Estimates for ideal, clean interfaces

Within surrogate r²SCAN+rVV10, α-Ga(111)/orthorhombic BaCO$_{3}$(001) (remark: this method failed a lab check: work of separation) is found to have an ideal work of separation of 0.46 J/m^2.
Y(0001) on W2C(101) (ζ-Fe2N structure) was studied in surrogate r²SCAN+rVV10 (remark: this method has passed no lab check, and failed one on pairs that react), where its ideal work of separation equals 3.81 J/m^2.
hexagonal Ti$_{2}$InN(0001)/rhombohedral RbTbSe$_{2}$(0001) was studied in surrogate r²SCAN+rVV10 (remark: this method failed a lab check: work of separation), where its ideal work of separation equals 0.59 J/m^2.
orthorhombic Cr$_{3}$C$_{2}$(001)/rhombohedral Ni$_{3}$S$_{2}$(10$\bar{1}$1) was studied in surrogate r²SCAN+rVV10, where its ideal work of separation equals 3.3 J/m^2.
cubic ZrRu(110)/marcasite-type CuSe$_{2}$(101) was studied in surrogate r²SCAN+rVV10, where its ideal work of separation equals 3.11 J/m^2.
fcc Cu(111)/rhombohedral NiCl$_{2}$(0001) was studied in surrogate r²SCAN+rVV10 (remark: this method failed a lab check: work of separation), where its ideal work of separation equals 0.37 J/m^2.
tetragonal SnO$_{2}$(100)/rock-salt SrPo(100) was studied in surrogate r²SCAN+rVV10, where its ideal work of separation equals 1.09 J/m^2.
Within surrogate r²SCAN+rVV10, cubic LaPd$_{3}$(110)/bcc Ta(100) is found to have an ideal work of separation of 4.4 J/m^2.
Within surrogate r²SCAN+rVV10, bcc Nb(111)/tetragonal Ni$_{2}$B(211) is found to have an ideal work of separation of 4.37 J/m^2.
pyrite-type CuS$_{2}$(110)/cubic MgAu(110) was studied in surrogate r²SCAN+rVV10, where its ideal work of separation equals 1.44 J/m^2.
trigonal SiTe$_{2}$(0001)/tetragonal Sn(110) was studied in surrogate r²SCAN+rVV10, where its ideal work of separation equals 0.48 J/m^2.
cubic TiW(100) [bcc (100)]/cubic LaPb$_{3}$(100) was studied in surrogate r²SCAN+rVV10, where its ideal work of separation equals 2.32 J/m^2.